orthorhombic Y7Sc7Te4Se12 [Pbam, No. 55], neutral vacant tellurium site (VTe), tellurium chemical potential at its upper limit / ML-r²SCAN+rVV10 / formation energy: 3.48 eV
orthorhombic ScV4O5 [Immm, No. 71], neutral vacant oxygen site (Va_{O}), oxygen chemical potential at its upper limit / ML-r2SCAN meta-GGA / formation energy: 5.75 eV
orthorhombic Zr2ZnN [Cmcm, No. 63], neutral vacant zinc site (VZn), zinc chemical potential at its upper limit / ML-r2SCAN meta-GGA / formation energy: 2.18 eV
GaGeH3CO3 [R-3], neutral O vacancy, O-rich / ML-r2SCAN meta-GGA / formation energy: 3.78 eV
orthorhombic Lu2Zn4HfO4Se5 [C222, No. 21], neutral vacant oxygen site (VO), oxygen chemical potential at its upper limit / ML-r2SCAN meta-GGA / formation energy: 6.59 eV
hexagonal YMgZn [P-62m, No. 189], neutral vacant zinc site (VZn), zinc chemical potential at its upper limit / ML-r2SCAN meta-GGA / formation energy: 1.37 eV
triclinic Sr8Sc4Ga4Te15S5 [P-1, No. 2], neutral vacant scandium site (VSc), scandium chemical potential at its upper limit / ML-r²SCAN+rVV10 / formation energy: 6.30 eV
monoclinic BaSc6Te8 [P2_1/m, No. 11], neutral vacant tellurium site (VTe), tellurium chemical potential at its upper limit / ML-r2SCAN meta-GGA / formation energy: 3.69 eV
trigonal Sn2AsS [P-3m1, No. 164], neutral vacant sulfur site (VS), sulfur chemical potential at its upper limit / ML-HSE06 hybrid DFT / formation energy: 2.04 eV
monoclinic Rb3YNp2S6 [C2/m, No. 12], neutral vacant yttrium site (VY), yttrium chemical potential at its upper limit / ML-r²SCAN+rVV10 / formation energy: 6.66 eV
tetragonal NbPt3 [I4/mmm, No. 139], neutral vacant platinum site (VPt), platinum chemical potential at its upper limit / ML-r2SCAN meta-GGA / formation energy: 1.73 eV
orthorhombic Ag2BaInF7 [Imma, No. 74], neutral vacant barium site (VBa), barium chemical potential at its upper limit / ML-r2SCAN meta-GGA / formation energy: 9.92 eV
tetragonal La2CoNi3P4 [P-4m2, No. 115], neutral vacant lanthanum site (VLa), lanthanum chemical potential at its upper limit / ML-r2SCAN meta-GGA / formation energy: 4.77 eV
Gd3Ga5O12 garnet, neutral vacant gallium site (VGa), gallium chemical potential at its upper limit / ML-r2SCAN meta-GGA / formation energy: 8.90 eV
Ga8SbP7 [F-43m], neutral Ga vacancy, Ga-rich / ML-r2SCAN meta-GGA / formation energy: 3.46 eV
tetragonal Au2WSi [P4/mmm, No. 123], neutral vacant tungsten site (VW), tungsten chemical potential at its upper limit / ML-r2SCAN meta-GGA / formation energy: 0.25 eV